- Ta$_2$MnIr (space group Ama2, no. 40): ML-r2SCAN meta-GGA interband ε2 (1.25 eV) 37.3
- Hf2CBa (space group R-3m): ML-r2SCAN meta-GGA interband ε2 (1.25 eV) 18.8
- FeNi$_6$Ge (space group Fm-3m, no. 225): ML-r2SCAN meta-GGA interband ε2 (1.25 eV) 55.9
- Na2MgAl3 (space group Cm): ML-r2SCAN meta-GGA interband ε2 (1.25 eV) 26.3